Surrogate-model predictions

We ran ML-DFT-r2SCAN on migration of the Nb interstitial in θ-aluminum oxide (q=+4) and found that its migration barrier is 1.78 eV. When migration of the W interstitial in zinc-blende ZnS (q=+3) is calculated with ML-DFT-r2SCAN, the migration barrier is 1.34 eV.